Estimates for ideal, clean interfaces

Compound; Method; Remark; Result
P63/mmc Ti3SiC2(0001) on P-6m2 TaN(10-11); ML-estimated r2SCAN+rVV10; -; work per unit area to separate the interface into two free surfaces 4.06 J/m^2
Hf2Te(001)/lanthanum nitride (100) stack; ML-estimated r2SCAN+rVV10; this method failed a lab check: work of separation; work per unit area to separate the interface into two free surfaces 1.51 J/m^2
indium antimonide (110)/BaCu2Se2(001) stack; ML-estimated r2SCAN+rVV10; -; work per unit area to separate the interface into two free surfaces 0.88 J/m^2
V3Ge(111)/TmAu(100) stack; ML-estimated r2SCAN+rVV10; -; work per unit area to separate the interface into two free surfaces 3.32 J/m^2
CoSn(20-21)/germanium nitride (10-10) stack; ML-estimated r2SCAN+rVV10; this method failed a lab check: work of separation; work per unit area to separate the interface into two free surfaces 2.09 J/m^2
ruthenium diphosphide (101)/rhombohedral copper aluminum oxide (01-12) stack; ML-estimated r2SCAN+rVV10; -; work per unit area to separate the interface into two free surfaces 1.03 J/m^2
Li(110) on O-ended PtCoO2(01−11) (delafossite structure); ML-estimated r2SCAN+rVV10; this method has passed no lab check, and failed one on pairs that react; reversible work per unit area to separate the interface into two free surfaces 3.47 J/m^2
tetrairon nitride (111)/ZrRh3(100) stack; ML-estimated r2SCAN+rVV10; -; work per unit area to separate the interface into two free surfaces 4.78 J/m^2
HoHg(100)/CaZnF4(001) stack; ML-estimated r2SCAN+rVV10; this method failed a lab check: work of separation; work per unit area to separate the interface into two free surfaces 2.33 J/m^2
Ni3Sn4(001)/platinum ditelluride (0001) stack; ML-estimated r2SCAN+rVV10; -; work per unit area to separate the interface into two free surfaces 0.96 J/m^2
Pnnm OsP2(001) on Immm CsS(010); ML-estimated r2SCAN+rVV10; -; work per unit area to separate the interface into two free surfaces 1.01 J/m^2
Ba2Nb5O9(001)/thorium mononitride (100) stack; ML-estimated r2SCAN+rVV10; -; work per unit area to separate the interface into two free surfaces 1.89 J/m^2
Pm-3m NdB6(111) on P312 SrGeTeO6(0001); ML-estimated r2SCAN+rVV10; this method failed a lab check: work of separation; work per unit area to separate the interface into two free surfaces 0.9 J/m^2
cadmium oxide (100)/xenon difluoride (101) stack; ML-estimated r2SCAN+rVV10; -; work per unit area to separate the interface into two free surfaces 0.4 J/m^2
P-3m1 Ag2F(01-11) on I4/mmm Pt2Si(101); ML-estimated r2SCAN+rVV10; -; work per unit area to separate the interface into two free surfaces 1.61 J/m^2
Pb(001) on Al2O3(100) (β-gallia structure); ML-estimated r2SCAN+rVV10; this method failed a lab check: a work of adhesion's change between two substrates; reversible work per unit area to separate the interface into two free surfaces 0.36 J/m^2
titanium aluminum carbide 312 (0001)/Cu2ZnSiTe4(103) stack; ML-estimated r2SCAN+rVV10; this method failed a lab check: work of separation; work per unit area to separate the interface into two free surfaces 2.92 J/m^2
Pnma NiGe(001) on Cmmm CdUO4(010); ML-estimated r2SCAN+rVV10; this method failed a lab check: work of separation; work per unit area to separate the interface into two free surfaces 0.88 J/m^2
Pm-3n Nb3Au(111) on P63/mmc Ti(0001); ML-estimated r2SCAN+rVV10; -; work per unit area to separate the interface into two free surfaces 4.21 J/m^2
F-43m GaAs(111)A on F-43m ZnSe(111)A; ML-estimated r2SCAN+rVV10; -; work per unit area to separate the interface into two free surfaces 0.77 J/m^2
niobium diarsenide (20-1)/PdHg(110) stack; ML-estimated r2SCAN+rVV10; -; work per unit area to separate the interface into two free surfaces 1.8 J/m^2
titanium aluminide (101)/molybdenum dioxide (010) stack; ML-estimated r2SCAN+rVV10; this method has passed no lab check, and failed one on pairs that react; reversible work per unit area to separate the interface into two free surfaces 3.61 J/m^2
indium(101)/potassium hexafluorosilicate (110) stack; ML-estimated r2SCAN+rVV10; this method failed a lab check: work of separation; work per unit area to separate the interface into two free surfaces 0.21 J/m^2
P4mm BaTiO3(100) on Fm-3m LiH(100); ML-estimated r2SCAN+rVV10; -; work per unit area to separate the interface into two free surfaces 1.56 J/m^2
LiZn(100)/vanadium diboride (10-12) stack; ML-estimated r2SCAN+rVV10; -; work per unit area to separate the interface into two free surfaces 3.02 J/m^2
chromium(110)/gallium phosphate (01−12) stack; ML-estimated r2SCAN+rVV10; this method failed a lab check: a work of adhesion's change between two substrates; reversible work per unit area to separate the interface into two free surfaces 1.8 J/m^2
rubidium iodide (110)/gadolinium tantalate (001) stack; ML-estimated r2SCAN+rVV10; -; work per unit area to separate the interface into two free surfaces 0.35 J/m^2
Mo3Ge(100)/magnesium stannide (110) stack; ML-estimated r2SCAN+rVV10; this method failed a lab check: work of separation; work per unit area to separate the interface into two free surfaces 2.12 J/m^2
TmIn3(110)/lanthanum gallate (001) stack; ML-estimated r2SCAN+rVV10; this method failed a lab check: work of separation; work per unit area to separate the interface into two free surfaces 1.53 J/m^2
SrNb4O6(001)/MnIr(110) stack; ML-estimated r2SCAN+rVV10; -; work per unit area to separate the interface into two free surfaces 1.87 J/m^2
Nb(110) on Li2SiO3(100) (lithium metasilicate structure); ML-estimated r2SCAN+rVV10; this method failed a lab check: a work of adhesion's change between two substrates; reversible work per unit area to separate the interface into two free surfaces 0.74 J/m^2
I4/mmm Pt2Si(101) on P-421m BaS3(100); ML-estimated r2SCAN+rVV10; this method failed a lab check: work of separation; work per unit area to separate the interface into two free surfaces 1.21 J/m^2